Surrogate-model predictions for real and hypothetical materials:

Formula & Space group & Theory & Interband ε2 (1 eV) \\
\hline
Ba2Pd4SnSb3 & P-4m2 & ML-DFT-r2SCAN & 24.7 \\
ordered Mg$_{0.25}$Zn$_{0.75}$ & No. 59 & ML-DFT-r2SCAN & 45.5 \\
Hf3B2 & Pnma & ML-DFT-r2SCAN & 30.0 \\
NiCu$_{14}$Li$_{3}$ & No. 2 & ML-DFT-r2SCAN & 21.9 \\
La$_{6}$AsP$_{3}$Se$_{2}$ & No. 12 & ML-r²SCAN+rVV10 & 0.284 \\
La3PdIn3Ge2 & P-62m & ML-DFT-r2SCAN & 25.7 \\
AlAgRuSr$_{2}$ & No. 123 & ML-DFT-r2SCAN & 18.4 \\
Pd$_{4}$Ir$_{3}$Cu$_{2}$Mg & No. 10 & ML-DFT-r2SCAN & 61 \\
Ti$_{4}$Si$_{3}$Zn & No. 123 & ML-DFT-r2SCAN & 31.9 \\
Al$_{7}$Ni$_{3}$Zn$_{2}$ & No. 1 & ML-DFT-r2SCAN & 41.3 \\
Cu$_{3}$Se$_{2}$Zn$_{2}$ & No. 12 & ML-DFT-r2SCAN & 6.3 \\
InZn$_{5}$Ba$_{6}$ & No. 65 & ML-DFT-r2SCAN & 23.9 \\
PdZrMgLa & No. 99 & ML-DFT-r2SCAN & 43.5 \\
Ag$_{5}$SrSe$_{4}$ & No. 71 & ML-r²SCAN+rVV10 & 4.26 \\
NiFe$_{3}$Ge$_{6}$ & No. 116 & ML-DFT-r2SCAN & 24.2 \\
Au$_{3}$Pb$_{3}$GaTi$_{2}$ & No. 123 & ML-DFT-r2SCAN & 43.8 \\